crystal	symmetry	functional	result
Ti6MnRh5	#71	ML-DFT-r2SCAN	interband part of Im ε(ω) at a photon energy of 0.75 eV 35.8
YSr2Pd4Al	#166	ML-DFT-r2SCAN	mass per unit volume 6.62 g/cc